Surrogate-model predictions

Within surrogate r2SCAN+rVV10, Cu3Al(100) [Pmmn] on top of SiO2(101) [I-42d] (remark: this method failed a lab check: work of separation) is found to have a work of separation (WoS) of 1.81 J m-2. ZrTe(10-10) [P-6m2] on top of SrTiO3(100) [Pm-3m] was studied in surrogate r2SCAN+rVV10 (remark: this method failed a lab check: work of separation), where its work of separation (WoS) equals 0.51 J m-2. Within surrogate r2SCAN+rVV10, SnF3(111) [Fm-3m] on top of Mg3Nb6O11(0001) [P-3m1] is found to have a work of separation (WoS) of 1.85 J m-2. I4/m Hf5Te4(110) on P63/mmc LiO(10-12) was studied in surrogate r2SCAN+rVV10 (remark: this method failed a lab check: work of separation), where its work of separation (WoS) equals 3.13 J m-2. Within surrogate r2SCAN+rVV10, NiAs(10-10) [P6_3/mmc] on top of Rh2O3(100) [Pbcn] (remark: this method failed a lab check: work of separation) is found to have a work of separation (WoS) of 1.93 J m-2. Within surrogate r2SCAN+rVV10, TaSb2(20-1) [C2/m] on top of AgCuS(010) [Cmcm] (remark: this method failed a lab check: work of separation) is found to have a work of separation (WoS) of 0.87 J m-2. Within surrogate r2SCAN+rVV10, Pm-3m LaPd3(110) on P42/mnm SnO2(110) (remark: this method failed a lab check: work of separation) is found to have a work of separation (WoS) of 2.07 J m-2. MnIr(101) [P4/mmm] on top of Mo(110) [Im-3m] was studied in surrogate r2SCAN+rVV10, where its work of separation (WoS) equals 4.74 J m-2. Within surrogate r2SCAN+rVV10, NdPt2(110) [Fd-3m] on top of ZnSe(110) [F-43m] (remark: this method failed a lab check: work of separation) is found to have a work of separation (WoS) of 1.49 J m-2. P6/mmm YGa2(0001) on P63/m Nb3Te4(10-10) was studied in surrogate r2SCAN+rVV10, where its work of separation (WoS) equals 1.67 J m-2. ZrGe(110) [Pnma] on top of SrO(100) [Fm-3m] was studied in surrogate r2SCAN+rVV10 (remark: this method failed a lab check: work of separation), where its work of separation (WoS) equals 0.99 J m-2. TaRu(101) [P4/mmm] on top of Nb(100) [Im-3m] was studied in surrogate r2SCAN+rVV10, where its work of separation (WoS) equals 4.33 J m-2.